Estimates for ideal, clean interfaces

Task: estimate the ML-predicted r2SCAN+rVV10 result for Au(001) on ZrSi(210) (FeB structure) (remark: this method has passed no lab check, and failed one on pairs that react).
Answer: ideal work of separation 2.7 J/m²

Task: estimate the ML-predicted r2SCAN+rVV10 result for tetragonal SrNb4O6(001)/hexagonal NbN(10-12).
Answer: ideal work of separation 2.6 J/m²

Task: estimate the ML-predicted r2SCAN+rVV10 result for rhombohedral B13C2(0001)/hexagonal BaAg5(0001).
Answer: ideal work of separation 2.5 J/m²

Task: estimate the ML-predicted r2SCAN+rVV10 result for tetragonal Ca4Sb2O(001)/rhombohedral RbLuS2(0001).
Answer: ideal work of separation 0.2 J/m²

Q: What does ML-predicted r2SCAN+rVV10 give for I41/a SrAu2O4(110) on P-3m1 CaI2(0001)?
A: The ideal work of separation is 0.5 J/m².

Task: estimate the ML-predicted r2SCAN+rVV10 result for hexagonal MnBi(10-10)/hexagonal BN(0001) (remark: this method failed a lab check: work of separation).
Answer: ideal work of separation 0.2 J/m²

Q: What does ML-predicted r2SCAN+rVV10 give for Pt(001) on LiAlO2(100) (γ-LiAlO2 structure) (remark: this method failed a lab check: a work of adhesion's change between two substrates)?
A: The ideal work of separation is 0.7 J/m².

Q: What does ML-predicted r2SCAN+rVV10 give for the Re(0001)/bismite-structured Bi2O3(010) interface (remark: this method failed a lab check: a work of adhesion's change between two substrates)?
A: The ideal work of separation is 1.3 J/m².

Q: What does ML-predicted r2SCAN+rVV10 give for the CuZn(110)/wurtzite-structured BeO(10−10) interface (remark: this method failed a lab check: a work of adhesion's change between two substrates)?
A: The ideal work of separation is 0.7 J/m².

Task: estimate the ML-predicted r2SCAN+rVV10 result for cubic Li3Sb(111)/orthorhombic Cs2Se3(110).
Answer: ideal work of separation 0.6 J/m²

Task: estimate the ML-predicted r2SCAN+rVV10 result for cubic TmMg(110)/hexagonal BaAgSb(10-10) (remark: this method failed a lab check: work of separation).
Answer: ideal work of separation 1.1 J/m²

Task: estimate the ML-predicted r2SCAN+rVV10 result for rhombohedral LiPb(11-20)/hexagonal Tm(0001).
Answer: ideal work of separation 1.9 J/m²

Task: estimate the ML-predicted r2SCAN+rVV10 result for Cmce CoGe2(111) on I41/amd Sn(110).
Answer: ideal work of separation 1.6 J/m²

Q: What does ML-predicted r2SCAN+rVV10 give for cubic TmIn3(110)/orthorhombic YF3(010) (remark: this method failed a lab check: work of separation)?
A: The ideal work of separation is 0.7 J/m².

Q: What does ML-predicted r2SCAN+rVV10 give for orthorhombic CaBr2(010)/cubic ScPdSb(100)?
A: The ideal work of separation is 0.5 J/m².

Task: estimate the ML-predicted r2SCAN+rVV10 result for tetragonal V5Si3(100)/tetragonal V3S(100).
Answer: ideal work of separation 5.2 J/m²